According to ML-r²SCAN, the TaAl3/SiGe(001) contact has an interface energy of 1.22 J/m².

At the ML-r²SCAN level, the Nb3Au2/GaN(000-1) contact shows an interface energy of 1.02 J/m².

According to ML-r²SCAN, the Nb3In/c-BN(001) contact has an interface energy of 3.44 J/m².

According to ML-r²SCAN, the AuGa/Ge(001) contact has an interface energy of 0.70 J/m².